Estimates, from a fitted model

Columns: ML-estimated ΔH_f [eV/atom]; ML-estimated Debye temperature θ_D [K]; ML-estimated atomic volume Ω [Å³]
Ni7Sn2: -0.21 360 12.63
AgCsSe: -0.83 140 32.6
FeO8RbSe2: -1.22 290 15.41
Sr2CdMoO6: -2.49 380 13.57
P63/mmc Si4Pb: 0.13 320 22.7
Cr2Sb: -0.03 310 16.31
Br3Ge: -0.72 110 33.8
platinum(II) bromide (PtBr2): -0.32 120 27.1
Al2O11Si2Zr2: -3.49 700 10.93
CeZn4: -0.33 260 19.26
Li8SiTe6: -0.95 190 24.8
Cl3La5Sc2Se9: -2.23 250 25.2
CrLiMnO4: -2.23 540 10.12
silver phosphide (Ag3P): 0.03 200 17.45
CNS: 0.50 210 17.87
Ru2Se13V4: -0.66 210 19.82